Approximate values: calculated results with some random noise added.

Within approximate r²SCAN, the (0 0 1) in-plane migration barrier (upper bound) for vacancy-assisted diffusion of substitutional S on As sites in ordered zinc-blende InGaAs2 (P-4m2, 2+ charge state) (remark: The search reached its limit of time before it had tried every likely hop, so a lower path is likelier than usual; The guest and the vacancy have formal charges of one sign, so they may repel, and be kept together only by the definition) comes to about 2.18 eV.
For the activation barrier for 3D migration (upper bound) of Ni migration by the interstitial mechanism in SnO2 (P42/mnm, rutile, charge +2, unpaired electrons: 2) (remark: By the program's test, r2SCAN's top is a crossing of two electronic states, and not a smooth saddle), approximate r²SCAN yields 2.3 eV.
For Cu hopping between interstitial positions in garnet Y3Al5O12 (Ia-3d, 2+ charge state, unpaired electrons: 1), the approximate r²SCAN activation barrier for 3D migration (upper bound) is 0.00 eV.
Question: For Mn hopping between interstitial positions in β-gallium(III) oxide (C2/m, 2+ charge state, unpaired electrons: 5), what is the activation barrier for 3D migration (upper bound) in approximate r²SCAN? Answer: 1.35 eV.
Based on approximate r²SCAN, the (0 1 0) in-plane migration barrier (upper bound) for Ta hopping between interstitial positions in polar orthorhombic hafnia (Pca2_1, 2+ charge state, unpaired electrons: 1) (remark: r2SCAN's barrier changed by +0.33 eV from the smaller supercell to the larger, so it may not be converged in the cell's size) is estimated at about 2.43 eV.
With approximate r²SCAN, the activation barrier for 3D migration (upper bound) for vacancy-assisted diffusion of substitutional La on Hf sites in polar orthorhombic hafnia (Pca2_1, 5- charge state) (remark: The r2SCAN search in 96 sites also met a path whose top is at only about 2.7 eV) is 4.6 eV.
Result for Co hopping between interstitial positions in rutile stannic oxide (P4_2/mnm, 2+ charge state, unpaired electrons: 3), approximate r²SCAN level, activation barrier for 3D migration (upper bound): 1.2 eV.
If you need the activation barrier for 3D migration (upper bound) for Ti hopping between interstitial positions in monoclinic hafnia (P2_1/c, 4+ charge state), approximate r²SCAN gives about 2.78 eV.
Turning to N hopping between interstitial positions in garnet Y3Al5O12 (Ia-3d, 1- charge state), the approximate r²SCAN activation barrier for 3D migration (upper bound) amounts to 1.20 eV.
